Estimated by a model fitted to DFT

Formula	Method	Remark	Work of separation [J/m²]
Au (110)/ThNi2 (10-11)	estimated r2SCAN+rVV10	-	3
Ti2N (111)/Pd (111)	estimated r2SCAN+rVV10	-	4.8
SmSF (001)/Cu3TaS4 (100)	estimated r2SCAN+rVV10	-	0.8
Pmmn Cu3Ge(001) on Pnma Sr2Si(001)	estimated r2SCAN+rVV10	this method failed a lab check: work of separation	1.8
CuAu (001)/Cu3Au (100)	estimated r2SCAN+rVV10	-	3.5
Fm-3m SnTe(110) on R-3m KLaS2(10-14)	estimated r2SCAN+rVV10	-	0.5
Al (110)/NaTmS2 (10-14)	estimated r2SCAN+rVV10	this method failed a lab check: work of separation	1
Ti3AlN (111)/CoSi2 (111)	estimated r2SCAN+rVV10	-	3.9
P63/mmc Ti3Al(0001) on P63/mmc LiNbO2(0001)	estimated r2SCAN+rVV10	this method failed a lab check: work of separation	1
Pm-3m SrMg(100) on P4/nmm LaSF(001)	estimated r2SCAN+rVV10	this method failed a lab check: work of separation	1
interface between V (110) and N-terminated Ti3AlN (001) (antiperovskite structure)	estimated r2SCAN+rVV10	this method has passed no lab check, and failed one on pairs that react	4
Hf (10-11)/Ta2C (0001)	estimated r2SCAN+rVV10	-	4.5
Pm-3m ScF3(110) on P63/mmc AgAlO2(10-10)	estimated r2SCAN+rVV10	-	0.7
I41/amd Sn(101) on I-42d CuInSe2(103)	estimated r2SCAN+rVV10	this method failed a lab check: work of separation	0.9
Pb (100)/MoC (11-20)	estimated r2SCAN+rVV10	-	1.9
SnS2 (0001)/Mg3Nb6O11 (10-10)	estimated r2SCAN+rVV10	-	1.1